Compound, Space group, Functional, Result
Ga1 Mo1 Nb1 O7, P2₁/m, ML-r2SCAN+rVV10, effective hole mass 4 m_0
CsRbBa2Hf2Ta2O12, Amm2, ML-r²SCAN, effective hole mass 2.9 m_0
As1 Cu1 Se3 Sn1, P-1, ML-r²SCAN, effective hole mass 0.7 m_0
As2 O6 Te1 Zn1, Fddd, ML-r²SCAN, effective hole mass 2.3 m_0
Ba2SrV2Te4Se3, Pmn21, ML-r2SCAN+rVV10, effective hole mass 1.9 m_0
K3 Ta1 Te4, Cm, "ML-HSE06 with spin-orbit coupling where it matters, averaged at 300 K, over all directions", HSE06 mean hole effective mass m_h* 0.9 m_0
C₁₆H₁₄F₆N₄O₆S₂Se₂, P-1, ML-r2SCAN+rVV10, effective hole mass 8 m_0
Mn4 O12 Sr7, P2₁/c, ML-r2SCAN+U, effective hole mass 12 m_0
holmium digermanate, Pnma, ML-r²SCAN, effective hole mass 4 m_0
Li10 Lu10 O19, C2, ML-r²SCAN, effective hole mass 2.1 m_0
O1 Sc1 Se2 Y1, P4/nmm, ML-r²SCAN, effective hole mass 0.8 m_0
Hf16H28N2NiO10S4, P-1, ML-r2SCAN+rVV10, effective hole mass 2.7 m_0
Br3 H12 N2 O12 Sn1, P-1, ML-r2SCAN+rVV10, effective hole mass 16 m_0
Ga1 Rb1 S6, Cc, ML-r2SCAN+rVV10, effective hole mass 4 m_0
Ga1 Li3 S3, C2/c, ML-r2SCAN+rVV10, effective hole mass 1.5 m_0
Au1 Pb3 S5 Sb1, Cm, ML-r²SCAN, effective hole mass 0.6 m_0
K2 Li2 Te4 U1, C2/m, ML-r2SCAN+rVV10, effective hole mass 1.9 m_0
Cu1 O24 Sn8 Sr7, P4mm, ML-r²SCAN, effective hole mass 5 m_0
Ca1 Cu1 F1 S1, P4/nmm, ML-r²SCAN, effective hole mass 1.4 m_0
Ca3 Cl8 Mn1, C222, ML-r2SCAN+U+rVV10, effective hole mass 5 m_0
Li1 Ni1 O8 Te2, P-1, ML-r2SCAN+U, effective hole mass 4 m_0
Ag6 Cd1 S4, P4₂/nmc, ML-r²SCAN, effective hole mass 0.9 m_0
B6 Na1 Sn1, Cmce, ML-r²SCAN, effective hole mass 0.8 m_0
Cs2PuSe3, P-1, ML-r2SCAN+rVV10, effective hole mass 3 m_0
Ta3Cr4AsO16, P21/c, ML-r2SCAN+U, effective hole mass 8 m_0
H1 Na1 P1 Rb1, P3m1, ML-r2SCAN+rVV10, effective hole mass 1.9 m_0
Co2P2O7·2H2O, P21/c, ML-r2SCAN+U, effective hole mass 15 m_0
C₄H₄BrN₂O₃Rb, P2₁/c, "ML-r2SCAN+rVV10, without spin-orbit coupling, averaged at 300 K, over all directions", mean hole effective mass m_h* 13 m_0
F6 K5 Tl1, C2/m, ML-r²SCAN, effective hole mass 8 m_0
Ca3 H22 Na17 P1, P2₁/c, ML-r²SCAN, effective hole mass 7 m_0
Rh2 S6 Si1 Zn1, P4₂/nmc, ML-r2SCAN+rVV10, effective hole mass 1.6 m_0
Ac1 K3 La2 S6, C2/m, ML-r2SCAN+rVV10, effective hole mass 2.0 m_0